formula, theory, remark, ΦBn [eV]
zinc oxide (000-1) contacted by cobalt monoantimonide, ML-r2SCAN with HSE06 band edges, this method failed a lab check, 0.5
gallium nitride (000-1) contacted by yttrium dicarbide, ML-r2SCAN with HSE06 band edges, this method failed a lab check, 0.7
6H-SiC(0001) contacted by iron germanide, ML-r2SCAN with HSE06 band edges, this method failed a lab check, 0.9
indium phosphide (110) contacted by Er5Ga3, ML-r2SCAN with HSE06 band edges, this method failed a lab check; 4f levels left out, 0.1